{"compound": "amorphous S-Se-Ga-Te (38 at.% Se, 15 at.% Ga and 9 at.% Te, balance S)", "method": "an ML model of a learned potential", "dens. [g/cm3]": 3.78}
{"compound": "amorphous Te-Se-As-Si (18 at.% Se, 16 at.% As and 13 at.% Si, balance Te)", "method": "an ML model of a learned potential", "dens. [g/cm3]": 4.72}
{"compound": "amorphous Sb10Ga59Se31", "method": "an ML model of a learned potential", "dens. [g/cm3]": 4.89}
{"compound": "amorphous Mg-Si-Al-Ta-O (cation ratio Mg:Si:Al:Ta = 49:35:8:8)", "method": "an ML model of a learned potential", "dens. [g/cm3]": 3.31}
{"compound": "amorphous Al18.7Si17.6Ta2.7O42.7N18.3", "method": "an ML model of a learned potential", "dens. [g/cm3]": 3.27}
{"compound": "amorphous Ca-Si-Ta-O (cation ratio Ca:Si:Ta = 55:37:8)", "method": "an ML model of a learned potential", "dens. [g/cm3]": 3.63}
{"compound": "amorphous Si-Al-Ti-O (cation ratio Si:Al:Ti = 80:16:4)", "method": "an ML model of a learned potential", "dens. [g/cm3]": 2.24}
{"compound": "amorphous As-Ge-S-Te (28 at.% Ge, 17 at.% S and 15 at.% Te, balance As)", "method": "an ML model of a learned potential", "dens. [g/cm3]": 4.51}
{"compound": "amorphous Ta60Sr26As14 oxide", "method": "an ML model of a learned potential", "dens. [g/cm3]": 6.06}
{"compound": "amorphous S-Ge-Ga (16 at.% Ge and 9 at.% Ga, balance S)", "method": "an ML model of a learned potential", "dens. [g/cm3]": 2.45}
{"compound": "amorphous Y-Si-O (cation ratio Y:Si = 56:44)", "method": "an ML model of a learned potential", "dens. [g/cm3]": 4.06}
{"compound": "amorphous La-Si-Ta-O (cation ratio La:Si:Ta = 45:32:23)", "method": "an ML model of a learned potential", "dens. [g/cm3]": 5.61}